Estimates, from a fitted model

# ML-estimated fundamental band gap [eV]; ML-estimated temperature of fusion [kelvin]; ML-estimated Debye temperature θ_D [K]; ML-estimated bulk modulus [GPa]; ML-estimated high-frequency dielectric constant
Ba0.79Sr1.21ZnWO6 = 3.60 1900 362 140 4.3
BiCuO(AsO4) = 2.36 1300 306 57 4.1
InGeSe2.97S0.03 = 1.68 1000 187 38 8
Na4Cd(SiSe3)2 = 2.67 940 199 27 4.7
Rb2BaPbBr6 = 3.45 850 125 15 3.4
Ba1.85Sr0.15ZnSe3 = 2.65 1500 210 42 5.6
Ba2GdAlTe4.2Se0.8 = 1.69 1400 176 33 6.8
CoAgPtO4 = 1.22 1300 285 140 6.9
Cs2LaI5 = 4.16 930 110 11 3.5
InP0.91Sb0.09 = 1.14 1200 288 66 10
PGaSe4 = 2.36 920 197 25 6.4
Cu1.04SiAg6.96S6 = 1.49 1100 177 56 7.1
Rb1.88Cs0.12InSe2S7 = 2.23 680 185 17 4.8
Ba3Se9Pd4 = 0.88 1200 182 39 9
CsPbBr1.3Cl1.7 = 2.66 800 135 18 3.9
K0.15Li0.85EuH3 = 1.59 950 415 38 5.9
NaAs(PSe3)2 = 1.99 690 171 20 6.8
Nd0.01La0.99Cu0.4Te2 = 0.54 1600 214 55 12
FeH5CClO7 = 3.01 550 354 34 2.9
Ho0.91Dy0.09H3O3 = 5.60 970 410 76 3.2
Cs1.8K0.2S = 3.14 910 127 16 3.6
Cu2ZnSn0.55Ge0.45Se4 = 1.12 1100 254 63 9
Ce0.6Zr0.4N4O12 = 3.57 520 258 17 2.8
Ga1.29Sb0.71Se0.15 = 0.61 810 239 56 15
K2CdH12S2O14 = 5.91 620 311 24 2.3
RbGe5AlO12 = 4.94 1500 439 90 2.8
MnOP0.018As0.002 = 3.88 2000 497 150 4.8
monoclinic HgAg8S5 (P21/m) = 0.97 1000 150 55 9
LiB3As2S10 = 2.74 700 248 17 5.0
RbLu7Se11 = 1.82 1900 195 49 6.1
Ba1.6Ca0.4V4Te3O18 = 2.63 1200 312 49 4.4
BaAs2O6 = 5.01 1400 413 90 3.1